orthorhombic TiRhAu in Imm2 was studied in ML-DFT (r2SCAN), where its plasma frequency ωp equals 3.7 eV.

monoclinic Sb5Ag3(As2S6)2 in C2/c was studied in ML-DFT (r2SCAN), where its ε∞ (r2SCAN) equals 9.

melt-quenched amorphous Fe–Co–Zr–P (54 at.% Fe, 26 at.% Co, 7 at.% Zr and 13 at.% P) was studied in ML-DFT (r2SCAN) (remark: a learned potential made the glass; the modulus is about 15% above a fully relaxed glass's), where its E equals 146 GPa.

A Fe(Ca) center in tetragonal Ca3In2O6 in I4/mmm was studied in ML-hybrid DFT (HSE06) (remark: further charges may be stable), where its E(+/0) - E_VBM equals 1.8 eV.

Within ML-hybrid DFT (HSE06), a F(S) center in orthorhombic Cd4Se3S in Pmn21 (remark: further charges may be stable) is found to have an E(+/0) - E_VBM of 1.7 eV.

Within ML-DFT (r2SCAN), monoclinic Ti2Ta2WN6 in C2/m is found to have a formation energy of -1.3 eV per atom.

Within ML-r2SCAN with HSE06 band edges, a W(Sb) center in tetragonal zinc antimonate in P42/mnm (at the defect's most favorable μ limit) (remark: further charges may be stable) is found to have a ΔHf (EF = E_VBM + Eg/2) of -0.3 eV.

glassy SiMgAlYOx (Si:Mg:Al:Y = 46:44:5:5) was studied in ML-DFT (r2SCAN) (remark: a learned potential made the glass), where its εs equals 7.5.

An isolated Sr impurity in rhombohedral bismuth in R-3m was studied in ML-r2SCAN+rVV10, where its impurity solution energy relative to its pure element equals -1.2 eV.

orthorhombic Ag3PaO4 in Pmn21 was studied in ML-DFT (PBEsol), where its shear modulus of elasticity equals 12 GPa.

Within ML-r2SCAN+rVV10 with HSE06 band edges, rhombohedral YI3(0001) deposited on trigonal ZrS2(0001) is found to have a valence band offset of the film with respect to the substrate of 0.1 eV.

melt-quenched amorphous Ti–Ir–Au (65 at.% Ti, 31 at.% Ir and 4 at.% Au) was studied in ML-DFT (r2SCAN) (remark: a learned potential made the glass), where its material density equals 10.3 g/cc.

Within ML-r2SCAN+rVV10, glassy Ge–Te–Se (10 at.% Ge, 72 at.% Te and 18 at.% Se) (remark: a learned potential made the glass) is found to have an energy of formation from the elements of 0.1 eV per atom.

glassy SiAlLaOx (Si:Al:La = 38:34:28) was studied in ML-DFT (r2SCAN) (remark: a learned potential made the glass), where its form. energy equals -3.2 eV per atom.

Within ML-DFT (r2SCAN), rhombohedral CaRuF6 in R-3 is found to have a hole effective mass mp* of 22 mₑ.

Within ML-r2SCAN+rVV10, glassy Si–As–Sb–Te (43 at.% Si, 4 at.% As, 13 at.% Sb and 40 at.% Te) (remark: a learned potential made the glass) is found to have a material density of 4.4 g/cc.

rhombohedral SnFe6Ba6 in R-3m was studied in ML-DFT (r2SCAN), where its shear modulus of elasticity equals 10 GPa.

A Co(Ge) center in cubic germanium in Fd-3m was studied in ML-DFT (r2SCAN) (remark: further charges may be stable), where its E(0/-) - E_VBM equals 0.3 eV.

Within ML-DFT (r2SCAN), Sr2Nb2Ge10B5 in P21/c is found to have a bulk elastic modulus of 105 GPa.

amorphous Si59Zr27B14 oxynitride with 52% N was studied in ML-DFT (r2SCAN) (remark: a learned potential made the glass), where its εs equals 11.

Within ML-r2SCAN+U, Ba2NiTeSe6 in C2/m is found to have a formation energy of -1.0 eV per atom.

A Te(Cl) center in rhombohedral RbZn2(BO3)Cl2 in R32 was studied in ML-hybrid DFT (HSE06) (remark: further charges may be stable), where its E(0/-) - E_VBM equals 3.2 eV.

the tetragonal BaSrYGaSnO3(100) surface in P4/nmm was studied in ML-DFT (PBEsol), where its WF equals 2.4 eV.

crystalline Be deposited on SiO2 was studied in ML-DFT (r2SCAN) (remark: a learned potential made the glass), where its work per unit area to separate the interface without relaxation equals 1.1 J/m2.

Within ML-r2SCAN+rVV10, glassy SiPGaOx (Si:P:Ga = 49:25:26) (remark: a learned potential made the glass) is found to have an energy of formation from the elements of -2.6 eV per atom.

Within ML-DFT (r2SCAN), a V(O)^× center in orthorhombic Ti2PbO6 in Pbcn (O-rich) is found to have a formation enthalpy of 2.0 eV.

orthorhombic Ni2Si(100) on top of orthorhombic Bi2SiO5(100) was studied in ML-r2SCAN+rVV10 (remark: this method failed a lab check), where its ideal work of separation (W_sep) equals 2.0 J/m2.

Br in the Ag matrix (T = 850 K) was studied in ML-DFT (r2SCAN), where its grain boundary segregation free energy equals -0.5 eV.

monolayer TiS3 on Re(10-10) was studied in ML-r2SCAN+rVV10 with HSE06 band edges (remark: this method failed a lab check), where its Schottky barrier height for electrons equals 0.1 eV.

the hexagonal As3S2(10-11) surface in P63/mmc was studied in ML-DFT (r2SCAN), where its surface energy γ equals 0.1 J/m2.

Within ML-r2SCAN+rVV10, amorphous Si64Mg22Al14 oxide (remark: a learned potential made the glass) is found to have an E of 82 GPa.

the orthorhombic GeW(151) surface in Cmmm was studied in an ML model of the study of adsorption in HSE06+D4 (starting from r2SCAN+rVV10's structures), where its adsorption energy E_ads of CO calculated using HSE06 with the D4 dispersion correction equals -1.9 eV.